According to ML-DFT (r2SCAN), the interface between crystalline W3ZrC4 and HfSiO4, with 4.5 O/nm² at the interface (remark: a learned potential made the glass) has a unrelaxed work of separation of 1.7 J/m². According to ML-DFT (r2SCAN), largely disordered SbOs on amorphous Al2O3 (remark: a learned potential made the glass) has a unrelaxed work of separation of 0.3 J/m². According to ML-DFT (r2SCAN), the interface between Cd3Ga and ZrO2, with 4.5 O/nm² at the interface (remark: a learned potential made the glass) has a unrelaxed work of separation of 2.9 J/m². At the ML-DFT (r2SCAN) level, the interface between Cd3Sr and HfO2 (remark: a learned potential made the glass) shows a unrelaxed work of separation of 1.8 J/m².